| formula | symmetry | functional | remark | result |
|---|---|---|---|---|
| Ga0.15As0.36Se0.49 glass | - | ML-r²SCAN+rVV10 | a learned potential made the glass | mass density ρm 4.60 g/cm^3 |
| P63/mmc Li3As(0001) on Fd-3m MgCu2(111) | - | ML-r²SCAN+rVV10 | this method failed a lab check | work of interfacial separation 1.38 J m-2 |
| CdMgTe (Cd fraction 0.9375)/HgTe heterojunction, pseudomorphic on Zn0.0625Mg0.9375Te(001) | - | ML-HSE06 with spin–orbit coupling | this method failed a lab check | CBM of HgTe relative to Cd0.9375Mg0.0625Te -0.99 eV |
| Fm-3m Ni(100) on P-4m2 InGaAs2(001) [zincblende (100)] | - | ML-r²SCAN+rVV10 with HSE06 band edges | this method failed a lab check | n-type SBH 0.22 eV |
| amorphous SiO2/HfO2 stack with an oxide layer whose cations are 75% samarium and 25% strontium | - | ML-r²SCAN | a learned potential made the glass; this method failed a lab check; the HfO2 is largely crystalline | Vth change -0.714 V |
| TaC(100) on an AgCuS(010) substrate | - | ML-r²SCAN+rVV10 with HSE06 band edges | this method failed a lab check | n-type SBH 0.35 eV |
| ordered ScIn0.6Ga0.4S3 | C2, monoclinic | ML-r²SCAN and r²SCAN+rVV10 | - | electronic part of the relative permittivity (εel) 6.59 |
| CuCsO2 | Pna2_1, orthorhombic | ML-r²SCAN | - | ε_elec from r2SCAN 3.99 |